# Predictions of a model fitted to DFT for materials that may not exist (not calculations)

Calculations on Cs4Rb8Ru2RhF18 (R-3c) with ML-DFT (r2SCAN) yield a hole effective mass of 38 m0.

With ML-hybrid DFT (HSE06), we obtain for CaSiF6·2H2O (P21/c) a predicted E_gap of 9.12 eV.